Neural-network predictions for materials that may not exist.

formula, space group, method, bulk modulus K [GPa]
hexagonal LaYCuPO2, P63mc, ML-DFT-r2SCAN, 118
triclinic NaCaMnCo6O13, P1, ML-r2SCAN+U, 100
tetragonal KBa2BiI2, P-4m2, ML-r2SCAN+rVV10, 18.5
triclinic Ba7Cd16IrSe16S8, P1, ML-r2SCAN+rVV10, 43.6
monoclinic Yb3TaPb3O3, Pm, ML-DFT-r2SCAN, 60
Cu3In2AlO6, P63/mcm, ML-r2SCAN+U, 152
tetragonal scandium niobate, I41md, ML-DFT-r2SCAN, 202
La3Mg24Zn8Pd, Fmm2, ML-DFT-r2SCAN, 49.3